Surrogate-model predictions

| Formula | Method | Remark | Work of separation [J/m²] |
|---|---|---|---|
| Ti(10-11)/AlB2-type YSi2(10-11) junction | ML-estimated r2SCAN+rVV10 | - | 3.38 |
| R-3m PdCoO2(01-12) on Pnma GeSe(100) | ML-estimated r2SCAN+rVV10 | this method failed a lab check: work of separation | 0.89 |
| RbSmO2(10-14)/YScO3(100) junction | ML-estimated r2SCAN+rVV10 | - | 1.1 |
| PrScO3(100)/KPrTe2(10-14) junction | ML-estimated r2SCAN+rVV10 | - | 0.71 |
| Cd(0001)–VC(001) (rock salt structure) interface | ML-estimated r2SCAN+rVV10 | this method has passed no lab check, and failed one on pairs that react | 1.05 |
| YSe(100)/Ti4O5(001) junction | ML-estimated r2SCAN+rVV10 | - | 1.21 |
| ZrSi(010)/K2Pt(111) junction | ML-estimated r2SCAN+rVV10 | this method failed a lab check: work of separation | 0.51 |
| WP2(010)/Sr2Si(001) junction | ML-estimated r2SCAN+rVV10 | this method failed a lab check: work of separation | 1.71 |
| NbSi2(10-10)/VN(100) junction | ML-estimated r2SCAN+rVV10 | - | 2.2 |
| CoSi2(110)/Bi4Si3O12(110) junction | ML-estimated r2SCAN+rVV10 | this method failed a lab check: work of separation | 1.2 |
| R-3m SmSI(0001) on Pnma MoO3(100) | ML-estimated r2SCAN+rVV10 | - | 0.11 |
| Pnnm OsSb2(010) on Fd-3m C(111) | ML-estimated r2SCAN+rVV10 | - | 3.3 |
| FeCo(110)/BiO2(100) junction | ML-estimated r2SCAN+rVV10 | this method failed a lab check: work of separation | 1.44 |
| PdHg(111)/ThSe(100) junction | ML-estimated r2SCAN+rVV10 | - | 2.16 |
| Cs2PbCl6(110)/Ca2Si(011) junction | ML-estimated r2SCAN+rVV10 | - | 2.04 |
| TiB2(10-11)/ScB12(110) junction | ML-estimated r2SCAN+rVV10 | - | 4.01 |